Surrogate-model predictions

| Formula | Space group | Case | Method | Remark | Result |
|---|---|---|---|---|---|
| wurtzite AlN | P63mc | Sc on Al's site next to interstitial Li | surrogate HSE06 | shallow levels aren't counted | E(+1/-1) − E_VBM 5.18 eV |
| polar orthorhombic HfO2 | - | Cd_Hf-Be_i pair | ML-estimated HSE06 | shallow levels aren't counted | location of ε(0/-2) above the valence band edge 4.84 eV |
| rutile SnO2 | - | Ca_Sn-Cl_O pair | ML-estimated HSE06 | shallow levels aren't counted | +1/0 thermodynamic level (from VBM) 0.69 eV |
| 4H-SiC | - | Al in place of one Si atom next to a Ta atom occupying a C site | ML-predicted HSE06 | shallow levels aren't counted | ε(+2/+1) referenced to the valence band edge 0.03 eV |
| 2H-WS2 | - | F at a S site next to a Mn atom at an interstitial site | estimated HSE06 | shallow levels aren't counted | thermodynamic charge transition level (+1/0) from the valence band 1.04 eV |
| hexagonal La2O3 | P-3m1 | interstitial H directly beside Li substituting for La | ML-HSE06 | shallow levels aren't counted | energy of the +1/-1 transition above the valence band top 1.18 eV |
| cubic BN | - | 1NN complex of Co at an interstitial site with S on the N sublattice | ML-estimated HSE06 | shallow levels aren't counted | ε(+1/0) above the valence band maximum 4.07 eV |
| monoclinic ZrO2 | P21/c | S substituting for O next to an extra, interstitial Ni atom | estimated HSE06 | shallow levels aren't counted | +4/+2 level relative to the VBM 1.58 eV |